Estimated by a model fitted to DFT

We ran surrogate HSE06 on the Br_N-Be_i pair in wurtzite GaN (remark: shallow levels aren't counted) and found that its thermodynamic charge transition level (+2/0) from the valence band is 3.07 eV.
We ran surrogate HSE06 on C on the O sublattice next to the Al_Ge substitutional defect in hexagonal GeO2 (remark: shallow levels aren't counted) and found that its transition level above valence band (-1/-2) is 5.2 eV.
We ran ML-predicted HSE06 on a complex of F at a N site and Li replacing a B atom in bulk hexagonal BN (remark: shallow levels aren't counted) and found that its (-1/-2) level measured from the valence band maximum is 5.08 eV.
When tungsten in place of one hafnium atom beside carbon in place of one hafnium atom in HfO2 in Pca21 is calculated with estimated HSE06 (remark: shallow levels aren't counted), the energy of the -2/-3 transition above the valence band top is 4.89 eV.
We ran surrogate HSE06 on Sn in place of one Al atom next to Ti replacing an Al atom in wurtzite AlN in P63mc (remark: shallow levels aren't counted) and found that its ε(-1/-2) − E_V is 5.42 eV.
We ran surrogate HSE06 on P on Si's site next to interstitial H in diamond cubic Si in Fd-3m (remark: shallow levels aren't counted) and found that its +2/0 ionization level above the VBM is 0.08 eV.
We ran ML-HSE06 on the Be_Zr-Ge_Zr pair in monoclinic ZrO2 (remark: shallow levels aren't counted) and found that its transition level above valence band (-2/-4) is 4.01 eV.
When the N_O substitutional defect and N on the O sublattice on neighbouring sites in rutile SnO2 in P42/mnm is calculated with surrogate HSE06 (remark: shallow levels aren't counted), the +2/0 ionization level above the VBM is 1.85 eV.
When the Re_Al-Cl_i complex in alpha-Al2O3 is calculated with ML-estimated HSE06 (remark: shallow levels aren't counted), the transition level above valence band (0/-1) is 5.27 eV.
We ran ML-estimated HSE06 on C on O's site next to interstitial N in α-quartz SiO2 (remark: shallow levels aren't counted) and found that its transition level above valence band (+3/+2) is 0.5 eV.
When a single O vacancy adjacent to one W atom in place of a host Hf atom in Hf0.5Zr0.5O2 in hafnia's polar orthorhombic form, with Hf and Zr in alternate (001) planes is calculated with estimated HSE06 (remark: shallow levels aren't counted), the +3/+2 level relative to the VBM is 3.12 eV.
We ran surrogate HSE06 on a single Cl atom replacing Ge immediately neighbouring the Li_i defect in diamond-cubic Ge in Fd-3m (remark: shallow levels aren't counted) and found that its thermodynamic charge transition level (+2/+1) from the valence band is 0.27 eV.
We ran surrogate HSE06 on a vacant Si site and Sb on the Si sublattice on neighbouring sites in 4H-SiC in P63mc (remark: shallow levels aren't counted) and found that its 0/-1 level relative to the VBM is 1.89 eV.
We ran ML-predicted HSE06 on Al substituting for Si directly beside an interstitial Mn atom in β-Si3N4 (remark: shallow levels aren't counted) and found that its (0/-1) level measured from the valence band maximum is 3.78 eV.
When an interstitial H atom and Fe at a site normally held by Si side by side in sinoite (Si2N2O) is calculated with ML-HSE06 (remark: shallow levels aren't counted), the transition level above valence band (+1/0) is 0.2 eV.